Rough figures, taken from calculations and perturbed at random

{"compound": "alpha-aluminum oxide", "system": "Zr-Ge pair (Zr_{Al}–Ge_{Al})", "method": "approximate DFT-HSE06", "remark": "some electrons of Ge_Al–Zr_Al(-3) may be the host's own", "transition level below conduction band (-2/-3) [eV]": 0.19}
{"compound": "monoclinic zirconium dioxide", "space_group": "P2_1/c", "system": "N-Cl pair (N_{O}–Cl_{O})", "method": "approximate DFT-HSE06", "remark": "at or just beyond a band edge in HSE06", "transition level below conduction band (-1/-2) [eV]": 0.3}
{"compound": "m-hafnia", "system": "N-Nb pair (N_{i}–Nb_{Hf})", "method": "approximate DFT-HSE06", "remark": "Nb_Hf–N_i can rearrange into a lower defect; N_i can rearrange into a lower defect", "binding energy (positive if they attract) (Nb_Hf(+1) + N_i(-1) → Nb_Hf–N_i(0)) [eV]": 1.07}
{"compound": "quartz (silica)", "space_group": "P3_221", "system": "Li-Sn pair (Li_{i}–Sn_{Si})", "method": "approximate DFT-HSE06", "remark": "the host may rearrange around Sn_Si–Li_i(-1); the host may rearrange around Li_i(-1)", "binding energy (positive if they attract) (Sn_Si(0) + Li_i(-1) → Sn_Si–Li_i(-1)) [eV]": 3.86}
{"compound": "aluminum nitride", "system": "Si-S pair (Si_{Al}–S_{N})", "method": "approximate DFT-HSE06", "transition level below conduction band (+1/0) [eV]": 1.39}
{"compound": "silicon", "system": "Sn-S pair (Sn_{Si}–S_{Si})", "method": "approximate DFT-HSE06", "binding energy (positive if they attract) (between neutral defects) [eV]": -0.02}
{"compound": "4H-SiC", "space_group": "P63mc", "system": "interstitial F next to interstitial F", "method": "approximate DFT-HSE06", "binding energy (positive if they attract) (Fermi level at mid-gap) [eV]": 0.36}
{"compound": "monoclinic gallium(III) oxide", "space_group": "C2/m", "system": "Ca interstitial migration, β-phase, +2 charge state", "method": "approximate DFT-r2SCAN", "migration barrier (along [0 1 0]) [eV]": 0.9}